Machine-learning estimates for materials that may not exist

According to ML-r2SCAN+rVV10, the Sn (101)/1L Bi2Te3 junction has an energy per unit area to separate the interface into unrelaxed slabs of 0.4 J m⁻².